| compound | method | remark | work of separation [J/m²] |
|---|---|---|---|
| Fm-3m Rh(100) on F-43m ZnSe(110) | ML-r²SCAN+rVV10 | this method failed a lab check | 2.23 |
| Pnma SrCaSi(001) on Fm-3m LiBr(100) | ML-r²SCAN+rVV10 | this method failed a lab check | 0.46 |
| film of TiSi2(010) (Fddd) on Mg2Sn(111) | ML-r²SCAN+rVV10 | this method failed a lab check | 1.24 |
| C2/m CuAl(001) on P63/mmc Hf(0001) | ML-r²SCAN+rVV10 | this method failed a lab check | 3.72 |
| film of RbMnF3(100) on ScAl3N4(010) [wurtzite (11-20)] | ML-r²SCAN+rVV10 | this method failed a lab check | 1.97 |
| film of SiSe2(010) on MgTe2(100) | ML-r²SCAN+rVV10 | this method failed a lab check | 0.17 |
| film of Cu2CdSnS4(001) on Y2SiO5(11-1) | ML-r²SCAN+rVV10 | this method failed a lab check | 0.75 |
| film of YF3(101) on GaO2H(100) | ML-r²SCAN+rVV10 | this method failed a lab check | 0.81 |